Surrogate-model predictions for possibly hypothetical materials:

ML-PBEsol predicts that a (11-1) slab of Hf4S [P2/c] has a surface energy of 1.8 J/m2. ML-HSE06 gives Rb2VBr6 [Immm] a predicted band gap of 1.3 eV. ML-HSE06 + spin-orbit coupling gives the GaP/Si1−xGex (x = 0.96875) interface on AlP(001) (remark: this method failed a lab check) an E_v(GaP) - E_v(Si0.03125Ge0.96875) of -1.3 eV. ML-HSE06 predicts that a (123) slab of SrAu2SiTe4 [I222] (from the bulk band edges) has an ionization energy of 5.0 eV.